Output of a DFT surrogate for known or invented materials.

Within ML-r2SCAN+rVV10, calcium(111) bonded to rhodium silicide (001) (remark: this method failed a lab check) is found to have a W<sub>sep</sub> of 2.49 J/m^2.

Within ML-r2SCAN+rVV10, nickel(001) bonded to tantalum pentoxide (111) (remark: this method failed a lab check) is found to have a W<sub>sep</sub> of 1.49 J/m^2.

Mo(110) on Pt2Si(100) (ThH2 structure) was studied in ML-r2SCAN+rVV10 (remark: this method failed a lab check), where its W<sub>sep</sub> equals 4.23 J/m^2.

silver(001) bonded to C-terminated molybdenum monocarbide (0001) was studied in ML-r2SCAN+rVV10 (remark: this method failed a lab check), where its W<sub>sep</sub> equals 2.71 J/m^2.

nickel(111) bonded to Mo-terminated molybdenum diboride (0001) was studied in ML-r2SCAN+rVV10 (remark: this method failed a lab check), where its W<sub>sep</sub> equals 5.13 J/m^2.

Within ML-r2SCAN+rVV10, iron(110) bonded to tungsten disilicide (110) (remark: this method failed a lab check) is found to have a W<sub>sep</sub> of 4.59 J/m^2.

cobalt(0001) bonded to dinickel boride (112) was studied in ML-r2SCAN+rVV10 (remark: this method failed a lab check), where its W<sub>sep</sub> equals 4.27 J/m^2.

nickel monoaluminide (110) bonded to V-terminated SrVO<sub>3</sub>(001) was studied in ML-r2SCAN+rVV10 (remark: this method failed a lab check), where its W<sub>sep</sub> equals 1.62 J/m^2.

aluminum(111) bonded to lithium niobate (11−20) was studied in ML-r2SCAN+rVV10 (remark: this method failed a lab check), where its W<sub>sep</sub> equals 1.15 J/m^2.

Within ML-r2SCAN+rVV10, nickel monoaluminide (110) bonded to magnesium titanate (0001) (remark: this method failed a lab check) is found to have a W<sub>sep</sub> of 0.93 J/m^2.

Within ML-r2SCAN+rVV10, ruthenium(0001) bonded to Mo-terminated dimolybdenum boride (001) (remark: this method failed a lab check) is found to have a W<sub>sep</sub> of 5.77 J/m^2.

ruthenium aluminide (110) bonded to nickel monosilicide (011) was studied in ML-r2SCAN+rVV10 (remark: this method failed a lab check), where its W<sub>sep</sub> equals 3.64 J/m^2.